compound  symmetry  theory  remark  highest-frequency Γ mode without LO–TO splitting [cm-1]
Zr2Pd2AlTi  I-42d  ML-r2SCAN  without LO-TO splitting  311
BeSe2  #205  ML-r2SCAN  without LO-TO splitting  377
LiHoZnS3  #63  ML-r2SCAN+rVV10  without LO-TO splitting  374
In7Ge21Te2Rh  #221  ML-r2SCAN  without LO-TO splitting  253
La(CN2)Cl  #11  ML-r2SCANh  without LO-TO splitting  2103
Hf2TiS6  #12  ML-r2SCAN+rVV10  without LO-TO splitting  345
PbVO3(OH)  #2  ML-r2SCAN+rVV10  without LO-TO splitting  3503
CuFe(CO3)2  #2  ML-r2SCAN+U  without LO-TO splitting  1449
Sr3CoTa2O9  P-3m1  ML-r2SCAN+U  without LO-TO splitting  879
ZnScGaS4  #82  ML-r2SCAN  without LO-TO splitting  378
AgFe2CrZr2S8  #8  ML-r2SCAN  without LO-TO splitting  370
Ag2ZnGeS4  C2  ML-r2SCAN  without LO-TO splitting  384
ordered Hg0.5Cd0.5Te  #84  ML-r2SCAN+rVV10  without LO-TO splitting  187
Na2Cu2NpSe4  C2/m  ML-r2SCAN  without LO-TO splitting  221
Zn3InYO6  #160  ML-r2SCAN  without LO-TO splitting  620
Ra3Bi2O6  #87  ML-r2SCAN  without LO-TO splitting  614
Sc3MgAlS7  Cmmm  ML-r2SCAN  without LO-TO splitting  436
HfRu3C  #221  ML-r2SCAN  without LO-TO splitting  479
ZnSb2S4  C2/m  ML-r2SCAN+rVV10  without LO-TO splitting  346
AuCl2F12  P-1  ML-r2SCAN+rVV10  without LO-TO splitting  791
CdC4N2H4F2  C2/m  ML-r2SCAN+rVV10  without LO-TO splitting  3378
SrZr2O5  #70  ML-HSE06  without LO-TO splitting  788
Ag6Ga  R-3m  ML-r2SCAN  without LO-TO splitting  178
RuP2  #194  ML-HSE06+D3  without LO-TO splitting  528
Sr2B2O5  P21/c  ML-r2SCAN  without LO-TO splitting  1445
CrTi23O48  #1  ML-r2SCAN  without LO-TO splitting  870
Sr3HfSn3Pt4O19  C2/c  ML-r2SCAN  without LO-TO splitting  695
LuB4  P4/mbm  ML-r2SCAN  without LO-TO splitting  1325
Cu6As2Se  #129  ML-r2SCAN  without LO-TO splitting  237
Mg2Ga3Si  #6  ML-r2SCAN  without LO-TO splitting  312
Mg3Sc6Hf2Te16  #12  ML-r2SCAN  without LO-TO splitting  265
Mg5Be7As8  R32  ML-r2SCAN+rVV10  without LO-TO splitting  517